| Formula | Symmetry | Method | Result |
|---|---|---|---|
| orthorhombic Ca2Ga8Zn3 | Cmmm | ML-DFT (r2SCAN) | C_abs/V of a small sphere in water (400–700 nm) 9 μm²/μm³ |
| cubic MnNi2P | Fm-3m | ML-DFT (r2SCAN) | interband contribution to ε2 at 0.75 eV 21 |
| monoclinic CuGeMgTe3 | P2_1/m | ML-DFT (r2SCAN) | specific heat at constant volume at 298 K 0.27 J/g·K |
| EuGd5Bi2Pd3 | I4mm | ML-r2SCAN+rVV10 | spin polarization at the Fermi level 25 % |
| MnC6N4H8F6 | Cmmm | ML-r2SCAN+SOC | Eg (r2SCAN+SOC) 2.0 eV |
| Sr6Sn2Ge6Ir3Ru3Pb6 | I4/mmm | ML-r2SCAN+rVV10 | luminous transmittance of a 10 nm thick film 29 % |
| tetragonal CF8Sn | P-42_1m | ML-r2SCAN+rVV10 and r2SCAN | polaron binding energy E_pol (electron) 220 meV |
| orthorhombic Al13Ni3 | Amm2 | ML-DFT (r2SCAN) | interband contribution to ε2 at 1.25 eV 59 |
| cubic Bi3Ca2Cu3GdO12Pu | Fm-3m | ML-DFT (r2SCAN) | valence-band separation Ev1 − Ev2 within the VBM spin channel 0.00 eV |
| monoclinic Fe6Sb5Y3 | C2/m | ML-r2SCAN+rVV10 | crystal binding energy relative to isolated atoms 4.5 eV per atom |
| orthorhombic AcAg6Pu3SeTe9 | Fdd2 | ML-r2SCAN+rVV10 | second-order elastic constant C44 17 GPa |
| Sc2(CN2)3 | R-3c | ML-r2SCAN shifted to the HSE06 gap | predicted onset energy in excess of the band gap Eg 0.09 eV |
| K3Ca(PO4)2 | C2/m | ML-DFT (r2SCAN) | second-order elastic constant C66 25 GPa |
| triclinic HfH20C22O12 | P-1 | ML-DFT (r2SCAN) | second-order elastic constant C33 37 GPa |
| LiLaSn | P-62m | ML-DFT (r2SCAN) | magnetization M 0.00 μB/atom |
| Er2CoSi2 | P3m1 | ML-DFT (r2SCAN) | smallest principal Drude plasma energy ħω_p 1.7 eV |
| trigonal Au2MgPd2Sc | P312 | ML-DFT (r2SCAN) | ħω_p (max) 5.2 eV |
| orthorhombic GeNi6Zn5 | Immm | ML-DFT (r2SCAN) | net magnetization 0.04 T |
| rhombohedral C4NaO12Zn3 | R32 | ML-DFT (r2SCAN) | crystal binding energy relative to isolated atoms 5.1 eV per atom |
| Ba2CdMnO4 | P3121 | ML-r2SCAN+U and HSE06 | n_max − n_min 0.01 |
| monoclinic Ca4MnO12Sr4Ti | C2 | ML-r2SCAN shifted to the HSE06 gap | coefficient of direct absorption for 589 nm light 0 per μm |
| ScIn2CrS6 | R3 | ML-DFT (r2SCAN) | inverse volume compressibility 87 GPa |
| Sr3Ga2S6 | R3 | ML-hybrid DFT (HSE06) | electronic polarizability volume 37 Å³ per formula unit |
| Cd3Cu4Ag | C2/c | ML-DFT (r2SCAN) | interband contribution to ε2 at 1.5 eV 2.9 |